Calculated results with some random noise added

Formula, Case, Method, Remark, Neutral-state association energy [eV]
corundum (Al2O3), Ge on Al's site next to a vacancy of Al, approximate HSE06, Ge_Al–v_Al can rearrange into a lower defect; v_Al can rearrange into a lower defect, 5.53